Compound; Symmetry; System; Theory; Remark; Result
BaScGa3SnS9; C2/c; S vacancy; ML-DD-RSH-CAM; further charges may be stable; transition level above valence band (+1/0) 1.79 eV
amorphous Ga18S44Sb24Se14; -; -; ML-r2SCAN+D3; a learned potential made the glass; estimated gap without tail states 1.71 eV
K2TlI3; P-4b2; -; ML-r2SCAN+rVV10; without LO-TO splitting; highest zone-center phonon 118 cm-1
RbLa2Ag3Te8; P4mm, No. 99; -; ML-r2SCAN+rVV10; -; bulk modulus 39.8 GPa
Y4Rh2Ag; R-3m, No. 166; -; ML-r2SCAN; -; shear modulus 27.3 GPa
Sr2BeZnO4; Cmc21, No. 36; (131) surface plane; ML-r2SCAN; -; ionization potential 4.23 eV
Ba12Mn3Sn4Pb2O30; P1, No. 1; (211) surface plane, from the bulk band edges; ML-HSE06; -; ionization potential 5.44 eV
Bi7InGe6O24; R3, No. 146; -; ML-r2SCAN; -; hole mass 7.1 m_e
Ag4Se; Pmn21, No. 31; -; ML-HSE06; -; estimated band gap 0.00 eV
C16H16N6; P21/c; -; ML-r2SCAN+rVV10; -; electron effective mass 5.0 m_e
YScO3; Pbcm, No. 57; -; ML-HSE06; -; estimated band gap 5.88 eV
K2MgZnP2; Ibam; Mg vacancy, in the growth that favours it most; ML-r2SCAN+rVV10 with HSE06 band edges; further charges may be stable; formation energy with Fermi level in mid gap 1.16 eV
Sc4Ag3Sn2; P4mm, No. 99; -; ML-HSE06; -; estimated band gap 0.00 eV
crystalline HfRhC2 on amorphous Al2O3 with 4.5 O/nm² between them; -; -; ML-r2SCAN; "a learned potential made the glass; this method failed a lab check"; effective work function 4.12 eV
Y0.5La0.5ScO3/KTaO3 heterostructure grown on KSbO3(001); -; -; an ML model of a dielectric-dependent hybrid+SOC; this method failed a lab check; hole barrier from the first layer into the second 0.11 eV
LaFeWO6; Pc, No. 7; -; ML-r2SCAN+U+rVV10; without LO-TO splitting; highest zone-center phonon 852 cm-1